Machine-learning estimates, not calculations

## film of TmMg(100) (Pm3̄m) on Co₂FeAl(100) (Fm3̄m)
ML-predicted r²SCAN+rVV10 results
work of separation per unit area: 3.64 J/m^2

## Os(0001) deposited on RhSi(110) (FeSi type)
ML-predicted r²SCAN+rVV10 results
remark: this method has passed no lab check, and failed one on pairs that react
interface separation energy: 3.89 J/m^2

## film of V₂Se₉(110) (C2/c) on Bi₂In₄S₉(001) (P2₁/m)
ML-predicted r²SCAN+rVV10 results
work of separation per unit area: 0.45 J/m^2

## Cmmm BiTi8O7(010) on Pm-3m KZnF3(110)
ML-predicted r²SCAN+rVV10 results
remark: this method failed a lab check: work of separation
work of separation per unit area: 0.84 J/m^2

## film of PtCoO₂(011̄2) (R3̄m) on CuTe(001) (Pmmn)
ML-predicted r²SCAN+rVV10 results
work of separation per unit area: 0.62 J/m^2

## film of CuAl(001) (C2/m) on NiB(010) (Cmcm)
ML-predicted r²SCAN+rVV10 results
work of separation per unit area: 3.65 J/m^2

## film of Bi(0001) (R3̄m) on LaCuO₂(011̄2) (R3̄m)
ML-predicted r²SCAN+rVV10 results
remark: this method failed a lab check: work of separation
work of separation per unit area: 0.45 J/m^2

## film of BaNbO₃(100) (Pm3̄m) on In₄Se₃(010) (Pnnm)
ML-predicted r²SCAN+rVV10 results
remark: this method failed a lab check: work of separation
work of separation per unit area: 0.63 J/m^2

## Fd-3m HfW2(110) on P63/mcm Ti5Si3(10-10)
ML-predicted r²SCAN+rVV10 results
work of separation per unit area: 5.34 J/m^2

## film of Mo₃B₂(201) (P4/mbm) on V₈N(110) (P4₂/mnm)
ML-predicted r²SCAN+rVV10 results
work of separation per unit area: 4.91 J/m^2

## Pm-3m Ni3Ge(110) on P4/mmm FeNi(101)
ML-predicted r²SCAN+rVV10 results
work of separation per unit area: 4.26 J/m^2

## film of Ca₃SiO(001) (Pnma) on HgCdTe₂(100) (P4̄m2) [zincblende (110)]
ML-predicted r²SCAN+rVV10 results
work of separation per unit area: 1.39 J/m^2

## film of Mg(0001) (P6₃/mmc) on Ge₂ON₂(100) (Cmc2₁)
ML-predicted r²SCAN+rVV10 results
remark: this method failed a lab check: work of separation
work of separation per unit area: 3.06 J/m^2

## Hf(0001) deposited on BeAl₂O₄(100) (olivine type)
ML-predicted r²SCAN+rVV10 results
remark: this method failed a lab check: a work of adhesion's change between two substrates
interface separation energy: 2.17 J/m^2

## film of Ti₈C₅(0001) (R3̄m) on Mo(100) (Im3̄m)
ML-predicted r²SCAN+rVV10 results
work of separation per unit area: 5.17 J/m^2

## P213 RuSi(110) on F-43m InSb(110)
ML-predicted r²SCAN+rVV10 results
work of separation per unit area: 1.89 J/m^2

## film of TaN(100) (Fm3̄m) on TiSe(101̄0) (P6₃/mmc)
ML-predicted r²SCAN+rVV10 results
work of separation per unit area: 1.17 J/m^2

## film of Ti₂O(0001) (P3̄m1) on CrB(010) (Cmcm)
ML-predicted r²SCAN+rVV10 results
work of separation per unit area: 5.56 J/m^2

## P-3m1 Pr2O2S(01-11) on Pnma Sb2S3(101)
ML-predicted r²SCAN+rVV10 results
work of separation per unit area: 0.58 J/m^2

## R-3m HgIn(10-14) on P4/mbm Ta3B2(100)
ML-predicted r²SCAN+rVV10 results
work of separation per unit area: 2.37 J/m^2

## film of Bi₂Te₃(0001) (R3̄m) on B(101̄1) (R3̄m)
ML-predicted r²SCAN+rVV10 results
work of separation per unit area: 1.6 J/m^2

## P63mc GaN(11-20) on Fm-3m CaO(100)
ML-predicted r²SCAN+rVV10 results
work of separation per unit area: 0.8 J/m^2

## film of MgB₂(101̄0) (P6/mmm) on ZnSnSb₂(101) (I4̄2d)
ML-predicted r²SCAN+rVV10 results
remark: this method failed a lab check: work of separation
work of separation per unit area: 1.59 J/m^2

## film of Nb₃Au(100) (Pm3̄n) on Bi₂Te₂S(0001) (R3̄m)
ML-predicted r²SCAN+rVV10 results
remark: this method failed a lab check: work of separation
work of separation per unit area: 2.01 J/m^2